Approximate values from a learned model for materials that may not exist (not simulated directly):

- Ti2Ga3 on c-BN(110): ML-r2SCAN meta-GGA γ_int 3.13 J/m2
- Fe4Ti3O12 (C2/m): ML-HSE06 hybrid DFT high-frequency relative permittivity 5.50
- HfGe2–O-terminated diamond(001) interface: ML-r2SCAN meta-GGA γ_int -4.47 J/m2
- Tl2MgF8 (C2/m), pair of Mg_F and F_Mg antisite defects, charge: 0: ML-r2SCAN+rVV10 formation energy of a pair of neighbouring anti-site defects 3.91 eV
- Ni6Se (Pnma), (112) surface: ML-r2SCAN+rVV10 E_surf 1.63 J/m2
- Hg0.125Zn0.6875Cd0.1875S0.3125Se0.6875–Si1−xGex (x = 0.40625) heterointerface grown on Si0.95Ge0.05(110): ML-HSE06 + SOC (remark: this method failed a lab check) E_v(Hg0.125Zn0.6875Cd0.1875S0.3125Se0.6875) - E_v(Si0.59375Ge0.40625) -0.84 eV
- NbNi3P3 (Pmmn), (001) surface: ML-r2SCAN+rVV10 work function Φ 5.23 eV
- Pr4O4(CrO4)Cl (Pmn2_1): ML-r2SCAN meta-GGA static ε_r 17.8
- CaSc3C4 (Pm-3m), neutral missing carbon atom (v(C)), C-rich conditions: ML-r2SCAN meta-GGA defect formation energy -0.60 eV
- CaAu2As4 (Fddd), (012) surface: ML-r2SCAN+rVV10 E_surf 0.62 J/m2
- amorphous Ti84N16 at 2.321 g/cm³: ML-r2SCAN+rVV10 (remark: a learned potential made the glass) E 134 GPa
- Pm-3m ScAl3(100) on P21212 As2SO6(001): ML-r2SCAN+rVV10 (remark: this method failed a lab check) separation work 1.09 J/m2
- FeHg7As8Sb8 (P1): ML-r2SCAN+rVV10 shear elastic modulus 12.9 GPa
- Sb2SBr4 (P1), (100) surface: ML-r2SCAN+rVV10 E_surf 0.16 J/m2
- La36TaW5O72 (P-1): ML-HSE06 hybrid DFT estimated electronic band gap 0.08 eV
- Ta2MoC2 (Immm): ML-r2SCAN meta-GGA bulk resistivity at room temperature 18.8 uOhm cm
- amorphous 62SiO2–29.3ZnO–8.7Al2O3 (mol%): ML-r2SCAN meta-GGA (remark: a learned potential made the glass) low-frequency dielectric constant 6.12
- Sr2TaPt7P3 (I-4m2): ML-r2SCAN meta-GGA K_0 160 GPa
- AgScO2(0001) contacted by Rh(100): ML-r2SCAN+rVV10 with HSE06 band edges (remark: this method failed a lab check) n-SBH 2.88 eV
- SrIrSeO6 (P312), neutral missing oxygen atom (v(O)), O-rich conditions: ML-r2SCAN meta-GGA defect formation energy 2.40 eV
- NiFeCuGe (F-43m): ML-r2SCAN meta-GGA shear elastic modulus 43.2 GPa
- Sr3As4O12Cl2 (R-3): ML-r2SCANh static ε_r 12.1
- C13H18N4O3 (C2/c): ML-r2SCAN+rVV10 enthalpy of formation -0.22 eV per atom
- amorphous Si0.86B0.07Zr0.07O0.658N0.872: ML-r2SCAN+rVV10 (remark: a learned potential made the glass) E 164 GPa
- tetragonal Sr2CaWO6: ML-r2SCAN meta-GGA hole effective mass 4.0 m₀
- SrGeAs2 (I-42d): ML-r2SCAN+rVV10 electron band mass 0.41 m₀
- YNbO4 (C2/c), Zr on Y's site: ML-HSE06 hybrid DFT (remark: further charges may be stable) (+1/0) charge transition level above the VBM 4.34 eV
- ReSb5O12(SO4)4 (P1): ML-r2SCAN+rVV10 electron band mass 2.13 m₀
- amorphous BeSnO3 gate dielectric on 4H-SiC: ML-r2SCAN with hybrid band edges (remark: a learned potential made the glass; this method failed a lab check) conduction band offset (CBO, BeSnO3 relative to 4H-SiC) -1.17 eV
- amorphous La54As35Ti11 oxide: ML-r2SCAN meta-GGA (remark: a learned potential made the glass) estimated band gap including tail states 3.72 eV
- Na4CeNp3S8 (R-3m), neutral missing sulfur atom (v(S)), S-rich conditions: ML-r2SCAN meta-GGA defect formation energy 4.92 eV
- ErVO4 (I4_1/amd): ML-r2SCAN meta-GGA shear elastic modulus 56 GPa